Estimated by a model fitted to DFT

According to ML-estimated HSE06, Ti on C's site next to interstitial C in C in Fd-3m has a binding energy (positive if they attract) (Ti_C(+1) + C_i(+1) → Ti_C–C_i(+2)) of 3.4 eV. At the estimated HSE06 level, Ca_i-Ni_Ca in cubic calcium fluoride shows a binding energy (positive if they attract) (Ni_Ca(-2) + Ca_i(0) → Ni_Ca–Ca_i(-2)) of 2.11 eV. At the ML-predicted HSE06 level, Co_i-Sn_Ga in beta-gallium(III) oxide shows a binding energy (positive if they attract) (Sn_Ga(+1) + Co_i(+1) → Sn_Ga–Co_i(+2)) of -0.53 eV. At the estimated HSE06 level, F_P-Be_In in zincblende indium(III) phosphide in F-43m shows a binding energy (positive if they attract) (Fermi level at the conduction band's bottom) of 0.59 eV. According to ML-estimated HSE06, Zn_Ge-B_Ge in diamond-cubic germanium in Fd-3m has a binding energy (positive if they attract) (Fermi level at the valence band's top) of -0.6 eV. At the ML-HSE06 level, Li_i-B_Si in 4H-silicon carbide in P6_3mc shows a binding energy (positive if they attract) (B_Si(-1) + Li_i(+1) → B_Si–Li_i(0)) of 1.28 eV. At the ML-HSE06 level, N_O-In_Hf in monoclinic ordered Hf0.5Zr0.5O2 in Pc (ordered alloy) shows a binding energy (positive if they attract) (Fermi level at the conduction band's bottom) of -0.15 eV. At the estimated HSE06 level, Mn_i-Ga_Al in sapphire (aluminum oxide) shows a binding energy (positive if they attract) (Ga_Al(0) + Mn_i(0) → Ga_Al–Mn_i(0)) of 0.31 eV. According to estimated HSE06, Sb on Si's site next to Se on Si's site in diamond cubic Si in Fd-3m has a binding energy (positive if they attract) (between neutral defects) of 0.78 eV. According to estimated HSE06, Fe_Zr-Al_Zr in monoclinic zirconium dioxide has a binding energy (positive if they attract) (between neutral defects) of 0.59 eV. At the ML-estimated HSE06 level, Ti_Mo-Be_Mo in molybdenite (molybdenum disulphide) in P6_3/mmc shows a binding energy (positive if they attract) (Fermi level at the conduction band's bottom) of -1.54 eV. At the estimated HSE06 level, Sr on Si's site next to a vacancy of O in alpha-quartz SiO2 in P3221 shows a binding energy (positive if they attract) (Sr_Si(-1) + v_O(0) → Sr_Si–v_O(-1)) of 3.43 eV.